| formula | symmetry | case | theory | E_f [eV] |
|---|---|---|---|---|
| Hf4Pt15Bi | P4/mmm | neutral Va(Bi), μ_Bi at the Bi-rich limit | ML-r²SCAN | 0.4 |